# Approximate values from a learned model for real and hypothetical materials (not calculations)

We ran ML-HSEsol on Ba₄Mg₉Sc₄Zn₃Se₂₂ (space group I4̄2m) and found that its electronic contribution to the dielectric constant is 5.39. When Ra₂SiO₄ (space group Pnma) is calculated with ML-r2SCAN, the static k value is 17.0. When YTc₆Si₂ (space group I4/mmm) is calculated with ML-r2SCAN, the electrical resistivity at 300 K is 43.7 uOhm cm. We ran ML-HSE06 + spin-orbit coupling on the AlSb₀.₁₈₇₅As₀.₈₁₂₅/GaSb₀.₆₈₇₅As₀.₃₁₂₅ heterojunction, coherently strained to (110)-oriented InP (remark: this method failed a lab check) and found that its electron barrier from AlAs₀.₈₁₂₅Sb₀.₁₈₇₅ into GaAs₀.₃₁₂₅Sb₀.₆₈₇₅ is -0.13 eV. When Hg₃Te₇S₈(0001) (space group P3̄m1) (from the bulk band edges) is calculated with ML-r2SCAN+rVV10, the E_vac − E_VBM is 5.51 eV. We ran ML-r2SCAN+rVV10 on ordered MgTe₀.₅S₀.₅ (space group P4̄m2) (remark: without LO-TO splitting) and found that its highest phonon wavenumber at q = 0 (without LO–TO splitting) is 327 cm^-1. We ran ML-r2SCAN on CdBeS₂(010) (space group Pna2₁) and found that its surface energy is 0.49 J/m2. We ran ML-HSE06 on Cd₂PtS₃ (space group Cmc2₁) and found that its electronic contribution to the dielectric constant is 6.55. We ran ML-r2SCAN on Hf2Pd3Si4 (space group Cmce) and found that its estimated bandgap energy is 0.00 eV. We ran ML-RPBE on CaMgScCdSn₄P₄(130) (space group Pmc2₁) and found that its RPBE-calculated hydrogen adsorption energy ΔE_H* is -0.24 eV. When Ca₁₆Zr₁₅VO₄₈ (space group C2/c) is calculated with ML-r2SCAN, the modulus of rigidity is 72 GPa. We ran ML-HSE06 on amorphous Si₆₃As₃₇ (remark: a learned potential made the glass) and found that its estimated energy gap excluding band tails is 2.01 eV.